Estimates for ideal, clean interfaces

P63/mmc Ti2AlN(10-10) on Fm-3m ThO2(111) by ML-r2SCAN+rVV10 (remark: this method failed a lab check: work of separation) => interface separation energy 0.8 J/m²
Cmcm Pd3Te2(010) on P21/m HfTe3(001) by ML-r2SCAN+rVV10 => interface separation energy 1 J/m²
Sb<sub>2</sub>Te<sub>3</sub>(0001) with a Ti<sub>5</sub>Si<sub>3</sub>(10-11) overlayer by ML-r2SCAN+rVV10 (remark: this method failed a lab check: work of separation) => interface separation energy 2.2 J/m²
Ti(0001) on Si-ended RuSi(111) (caesium chloride structure) by ML-r2SCAN+rVV10 (remark: this method has passed no lab check, and failed one on pairs that react) => work of interfacial separation per unit area 4.3 J/m²
InI(001) with an YSb(100) overlayer by ML-r2SCAN+rVV10 (remark: this method failed a lab check: work of separation) => interface separation energy 0.4 J/m²
Pm-3m HfIr3(100) on P4/nmm PaAs2(001) by ML-r2SCAN+rVV10 => interface separation energy 4.9 J/m²
Pm-3m TbHg(100) on R-3 NiTiO3(0001) by ML-r2SCAN+rVV10 (remark: this method failed a lab check: work of separation) => interface separation energy 3.4 J/m²
I41/amd Mo2N(100) on P4/mbm Mo3B2(110) by ML-r2SCAN+rVV10 => interface separation energy 4.6 J/m²
cubic La(100) with a ZrB<sub>12</sub>(111) overlayer by ML-r2SCAN+rVV10 => interface separation energy 4.1 J/m²
Cmcm ZrSi2(021) on Fm-3m PtSn2(111) by ML-r2SCAN+rVV10 => interface separation energy 1.5 J/m²
ZnGa<sub>2</sub>O<sub>4</sub>(110) with a PtGe<sub>2</sub>(110) overlayer by ML-r2SCAN+rVV10 (remark: this method failed a lab check: work of separation) => interface separation energy 1.4 J/m²
Fm-3m Co2FeSi(100) on P63/mmc CuS(0001) by ML-r2SCAN+rVV10 => interface separation energy 2.7 J/m²
Ni<sub>2</sub>B(101) with a Hf<sub>2</sub>Ge(101) overlayer by ML-r2SCAN+rVV10 => interface separation energy 4.1 J/m²
Sr(0001) with a HfB<sub>2</sub>(11-20) overlayer by ML-r2SCAN+rVV10 => interface separation energy 2.2 J/m²
BaGeF<sub>6</sub>(11-20) with an Er(0001) overlayer by ML-r2SCAN+rVV10 (remark: this method failed a lab check: work of separation) => interface separation energy 3 J/m²
Pnna GeAsSe(001) on Fm-3m Ar(100) by ML-r2SCAN+rVV10 => interface separation energy 0.2 J/m²
BaTe(100) with an YPt<sub>3</sub>(111) overlayer by ML-r2SCAN+rVV10 (remark: this method failed a lab check: work of separation) => interface separation energy 1.3 J/m²
Ti<sub>2</sub>GaC(0001) with a WC(10-11) overlayer by ML-r2SCAN+rVV10 => interface separation energy 5.1 J/m²
P63mc PbI2(0001) [4H polytype] on F-43m InSb(111)A by ML-r2SCAN+rVV10 => interface separation energy 0.3 J/m²
AgGaTe<sub>2</sub>(101) with a hexagonal C(0001) overlayer by ML-r2SCAN+rVV10 (remark: this method failed a lab check: work of separation) => interface separation energy 0.2 J/m²
CdTe(110) with a HoRh(110) overlayer by ML-r2SCAN+rVV10 (remark: this method failed a lab check: work of separation) => interface separation energy 1.6 J/m²
AuSn(10-10) with a Sr(0001) overlayer by ML-r2SCAN+rVV10 => interface separation energy 1.8 J/m²
TiO(001) with a Hf<sub>5</sub>Te<sub>4</sub>(110) overlayer by ML-r2SCAN+rVV10 => interface separation energy 1.6 J/m²
MoB<sub>2</sub>(10-11) with a Pt<sub>2</sub>Ge<sub>3</sub>(100) overlayer by ML-r2SCAN+rVV10 => interface separation energy 3.5 J/m²
InSb(110) with a Cu(111) overlayer by ML-r2SCAN+rVV10 (remark: this method failed a lab check: work of separation) => interface separation energy 1.5 J/m²